- orthorhombic HfTiO4 (hafnium titanate) (space group Cmmm, orthorhombic), (041) slab: ML-DFT (r2SCAN) estimated electronic band gap of the surface 2.5 eV
- orthorhombic Cd3Te3I2O15 (space group Amm2, orthorhombic), (111) slab: ML-DFT (r2SCAN) estimated electronic band gap of the surface 2.6 eV
- orthorhombic Hg2MgSe3 (space group Imm2, orthorhombic), (010) slab: ML-r²SCAN+rVV10 estimated electronic band gap of the surface 0.5 eV
- orthorhombic Ca2SrN2 (space group Pbcn, orthorhombic), (311) slab: ML-DFT (r2SCAN) estimated electronic band gap of the surface 0.7 eV
- orthorhombic FeMnNaF6 (space group Cmcm, orthorhombic), (001) slab: ML-r²SCAN+U estimated electronic band gap of the surface 1.5 eV
- tetragonal Ti2ON2 (space group I4/mmm, tetragonal), (112) slab: ML-DFT (r2SCAN) estimated electronic band gap of the surface 1.0 eV
- tetragonal MgWO4 (magnesium tungstate) (space group I4_1/a, tetragonal), (112) slab: ML-DFT (r2SCAN) estimated electronic band gap of the surface 3.9 eV
- Cs2Al2O(AsO4)2 (space group Cmce), (100) surface: ML-DFT (r2SCAN) estimated electronic band gap of the surface 4.4 eV